# Properties predicted by machine learning for materials that may not exist

We ran ML-r²SCAN+rVV10 on a-Ge-Sb-Te (30 at.% Sb and 29 at.% Te, balance Ge) (remark: a learned potential made the glass) and found that its formation energy per atom is 0.11 eV atom⁻¹.